Properties predicted by machine learning for materials that may not exist (not calculations)

Compound	Functional	Remark	CBO (Si0.7Zr0.3O2 − GaN) [eV]
Si0.7Zr0.3O2/GaN interface	ML-r²SCAN with hybrid band edges	a learned potential made the glass; this method failed a lab check	3.18